tetragonal LaRu3P (P4/nmm, tetragonal) by ML-PBEsol => elastic shear modulus 76 GPa
Al (Im-3m), dilute Ni solute by ML-r2SCAN => impurity solution energy relative to its pure element -1.02 eV
ZrNb3O6 (R-3), Nb vacancy by ML-r²SCAN with HSE06 band edges (remark: further charges may be stable) => (0/1-) thermodynamic transition level above the valence band edge 0.97 eV
cubic RbBi5Se8 (F-43m, cubic) by ML-HSE06 => estimated energy gap 1.56 eV